Estimates, from a fitted model

For each compound: ML-estimated bulk modulus B [GPa]; ML-estimated melting temperature [K]; ML-estimated formation enthalpy per atom [eV/atom]; ML-estimated Young's modulus [GPa]
CdPRh₅, 201 1583 -0.34 200
Lu₀.₀₂Ti₀.₉₈Si₂, 148 1773 -0.58 270
BCa₃F₂₁Si₃, 24.8 743 -3.68 44
AlSbSe₃, 25.3 936 -0.62 32
Ca₅RhSn₃, 48.8 1450 -0.72 67
As₂Ba₂Co₃O₂, 76 1532 -1.31 110
Nb₀.₇Gd₀.₃F₂, 71 1328 -3.12 80
NiV₁₁, 172 1840 -0.07 140
Ag2Cl8Mn3, 31.3 770 -1.32 25
Fe₂O₁₈Pd₃Sr₅Ti₄, 141 1664 -2.66 160
C₃V₀.₁₆H₁.₈₄, 13.4 647 0.10 18
Ta₀.₁₅Zr₀.₈₅B₁₂, 235 2304 -0.24 450
HgTe9, 27.0 659 -0.02 38
Rh₃Si₂Tm₂, 159 1933 -1.09 200
Hg2Mo3N, 184 1335 -0.04 190
K₂Sb, 15.8 973 -0.54 19
NbOs, 273 2761 -0.21 260
PbLuO2Cl, 57 1488 -2.52 67
Ag₂O₁₁P₄, 49.4 854 -2.01 52
As₃ClH₄NO₆V, 34.7 754 -1.19 50
orthorhombic Zn₂NBr₀.₅₅I₀.₄₅ (Pnma), 67 1286 -0.55 78
LaLu3B4O12, 157 1913 -3.38 150
GaSi2HO6, 65 1220 -2.62 130
NaV(TiO3)2, 144 1856 -2.98 190
CaOs₄Sb₁₂, 109 1480 -0.20 130
CO₄Si, 26.7 868 -2.29 52
orthorhombic Fe₂Si₀.₃Ge₀.₇O₄ (Pnma), 140 1567 -1.88 130
In₈RhSc₂, 73 1230 -0.45 90
DyFe₂O₄, 138 1791 -2.43 150
Ba₁₀Ge₇, 28.5 1264 -0.64 38
Ti2InGa, 105 1572 -0.35 160
Er₄O₉Sr₃, 119 2438 -3.62 160